## amorphous N43Si42B15 oxide
ML-r2SCAN+rVV10 results
remark: a learned potential made the glass
E-modulus: 50.7 GPa

## In₀.₇Y₀.₃O₀.₉₁N₀.₃₉/4H-SiC
ML-r2SCAN with hybrid band edges results
remark: a learned potential made the glass; this method failed a lab check
electron barrier height: -1.85 eV

## ZrCl₂ homobilayer
ML-r2SCAN+rVV10 results
remark: this method failed a lab check
interfacial work of separation: 0.251 J m⁻²

## rhombohedral BaSnSb₂S₆ (space group R3̄)
ML-r2SCAN+rVV10 results
remark: without LO-TO splitting
highest optical phonon frequency at Γ: 336 cm⁻¹